Approximate values from a learned model for possibly hypothetical materials (not simulated directly).

We ran ML-r2SCAN+rVV10 with HSE06 band edges on Pb (001) on TeO2 (101) and found that its Schottky barrier height for electrons is 1.37 eV.
When GaAs0.4375Sb0.5625/In0.125Ga0.875As0.25P0.75 on InP(001) is calculated with ML-HSE06 with spin–orbit coupling (remark: this method failed a lab check), the conduction band offset Ec(In0.125Ga0.875As0.25P0.75) − Ec(GaAs0.4375Sb0.5625) is -0.04 eV.